# Properties predicted by machine learning for materials that may not exist (not calculations)

[ML-r2SCAN] monoclinic Ce₂Ge(SiO₃)₄ (P2₁/c, no. 14), at a temperature of 300 K: isotopically pure lattice thermal conductivity = 2.09 W/(m K)
[ML-r2SCAN] LiVMoO6 (Cm), (010) surface: surface energy = 0.50 J/m2
[ML-r2SCAN] amorphous Sr₂₂.₁In₁₅.₆Sn₅.₆O₅₆.₇ (remark: a learned potential made the glass): static dielectric constant = 14.1
[ML-r2SCAN+rVV10] film of Ag₂MoO₄(111) [Fd3̄m] on PbTe(100) [Fm3̄m] (remark: this method failed a lab check): work of separation = 0.94 J/m²
[ML-r2SCAN] tetragonal FeAs₂S₄ (I4̄, no. 82): mean linear thermal expansion at 300 K = 12.7 ppm/K
[ML-r2SCAN] monoclinic ZrSc₅Zn₂As₄ (P2₁/c, no. 14): plasma frequency = 2.36 eV
[ML-r2SCAN+rVV10] P-4m2 InGaSb2(001) [zincblende (100)] on P63mc ZnO(10-10) (remark: this method failed a lab check): work of separation = 1.04 J/m²
[ML-r2SCAN] tetragonal Ca₅W₂Sn (I4/mcm, no. 140): formation energy = -0.04 eV/atom
[ML-r2SCAN+rVV10 with HSE06 band edges] monolayer MoS2 on In(001) (remark: this method failed a lab check): electron barrier = 0.34 eV
[ML-r2SCAN+U on a learned potential's paths] NiMoO4 (P2/c), Ni migration by the vacancy mechanism, charge: 2, path: the easiest: migration barrier = 1.88 eV
[ML-r2SCAN] orthorhombic Ba₆MgZn₂ (Immm, no. 71): formation energy = -0.07 eV/atom
[ML-r2SCAN+rVV10 with HSE06 band edges] R-3m BaSiF6(11-20) on Pca21 ZrO2(110), fit 4: valence offset (film less substrate) = -3.07 eV
[ML-r2SCAN] rhombohedral GaAlSeS (R3m, no. 160), single Ga ↔ Se site swap, charge: 0: energy to exchange two nearby atoms = 3.38 eV
[ML-r2SCAN, quasi-harmonic to first order] Ca2Fe2TaN5 (R-3m): mean linear thermal expansion at 300 K by r2SCAN = 8.8 10⁻⁶/K
[ML-HSE06] alumotantite (aluminum tantalate), Ti at the Ta position (remark: further charges may be stable): transition level above valence band (+1/0) = 0.51 eV
[ML-r2SCAN+rVV10] film of NbFeSb(110) [F4̄3m] on CuAlS₂(110) [I4̄2d] (remark: this method failed a lab check): work of separation = 1.60 J/m²